Estimates for ideal, clean interfaces

Fm-3m CoSi2(110) on Im-3m Fe(100)
functional: ML-r2SCAN+rVV10
work of separation: 4.16 J/m²

Rh(001) deposited on CaF2(110)
functional: ML-r2SCAN+rVV10
remark: this method failed a lab check: a work of adhesion's change between two substrates
work of separation: 0.72 J/m²

Cu(111) deposited on Mo2C(111)
functional: ML-r2SCAN+rVV10
remark: this method has passed no lab check, and failed one on pairs that react
work of separation: 3.09 J/m²

hexagonal AgCoO2(0001) on top of rhombohedral InF3(0001)
functional: ML-r2SCAN+rVV10
work of separation: 0.98 J/m²

rhombohedral SrCN2(01-12) on top of tetragonal Bi2O2Se(103)
functional: ML-r2SCAN+rVV10
work of separation: 0.69 J/m²

fcc Co(111) on top of tetragonal CuGaTe2(110)
functional: ML-r2SCAN+rVV10
remark: this method failed a lab check: work of separation
work of separation: 1.7 J/m²

Ga(010) deposited on CaF2(111)
functional: ML-r2SCAN+rVV10
remark: this method failed a lab check: a work of adhesion's change between two substrates
work of separation: 0.31 J/m²

tetragonal FePt(001) on top of hexagonal MoC(10-10)
functional: ML-r2SCAN+rVV10
work of separation: 5.15 J/m²

I4/mmm MoSi2(001) on Pm-3n W(100)
functional: ML-r2SCAN+rVV10
work of separation: 5.05 J/m²

monoclinic MoO2(100) on top of cubic AgBr(110)
functional: ML-r2SCAN+rVV10
remark: this method failed a lab check: work of separation
work of separation: 0.74 J/m²

Na(110) deposited on B2O3(01−11)
functional: ML-r2SCAN+rVV10
remark: this method failed a lab check: a work of adhesion's change between two substrates
work of separation: 0.46 J/m²

tetragonal HfSiS(001) on top of monoclinic InTaO4(010)
functional: ML-r2SCAN+rVV10
remark: this method failed a lab check: work of separation
work of separation: 1.31 J/m²

TiAl(101) deposited on C-terminated W2C(110)
functional: ML-r2SCAN+rVV10
remark: this method has passed no lab check, and failed one on pairs that react
work of separation: 3.69 J/m²

β′-TaRu(111) on top of AuCu3-type TmIn3(110)
functional: ML-r2SCAN+rVV10
work of separation: 3.4 J/m²

Pm-3m MgPd(100) on Fm-3m TiN(100)
functional: ML-r2SCAN+rVV10
work of separation: 1.93 J/m²

C15 LuIr2(100) on top of kesterite Cu2ZnSnS4(100)
functional: ML-r2SCAN+rVV10
remark: this method failed a lab check: work of separation
work of separation: 3.04 J/m²

hcp Lu(10-10) on top of tetragonal CuAl2(101)
functional: ML-r2SCAN+rVV10
work of separation: 3.11 J/m²

I4/mcm Ni2B(110) on P3121 BiPO4(0001)
functional: ML-r2SCAN+rVV10
remark: this method failed a lab check: work of separation
work of separation: 1.59 J/m²

P63/mcm Zr5Si3(0001) on C2/m NbAs2(20-1)
functional: ML-r2SCAN+rVV10
work of separation: 2.89 J/m²

γ′-Cu3Al(100) on top of cubic AuZn(100)
functional: ML-r2SCAN+rVV10
work of separation: 2.66 J/m²

B2 VTc(110) on top of CrB-type TaB(001)
functional: ML-r2SCAN+rVV10
work of separation: 4.93 J/m²

orthorhombic BaCO3(001) on top of orthorhombic RuAs2(010)
functional: ML-r2SCAN+rVV10
work of separation: 0.33 J/m²

P63/mmc BaAgSb(10-10) on P41212 SiO2(001)
functional: ML-r2SCAN+rVV10
work of separation: 1.51 J/m²

cubic NbO(100) on top of tetragonal TiH2(112)
functional: ML-r2SCAN+rVV10
work of separation: 3.62 J/m²

monoclinic HgCdO2(100) on top of tetragonal SnO2(110)
functional: ML-r2SCAN+rVV10
work of separation: 0.98 J/m²

CuAu(101) deposited on TiSi-terminated Ti5Si3(0001)
functional: ML-r2SCAN+rVV10
remark: this method has passed no lab check, and failed one on pairs that react
work of separation: 2.96 J/m²

L12 CuAu3(100) on top of tetragonal InGaSb2(001) [zincblende (100)]
functional: ML-r2SCAN+rVV10
remark: this method failed a lab check: work of separation
work of separation: 1.68 J/m²

monoclinic V2O5(001) on top of tetragonal Ba2PbO4(112)
functional: ML-r2SCAN+rVV10
work of separation: 0.6 J/m²

face-centered cubic Ag(100) on top of cubic LaMg(100)
functional: ML-r2SCAN+rVV10
work of separation: 1.97 J/m²

tetragonal WB(001) on top of orthorhombic Ag3Sn(021)
functional: ML-r2SCAN+rVV10
work of separation: 2.04 J/m²

orthorhombic VB(010) on top of tetragonal V3B2(110)
functional: ML-r2SCAN+rVV10
work of separation: 5.51 J/m²

Al(001) deposited on SrO(001)
functional: ML-r2SCAN+rVV10
remark: this method failed a lab check: a work of adhesion's change between two substrates
work of separation: 0.98 J/m²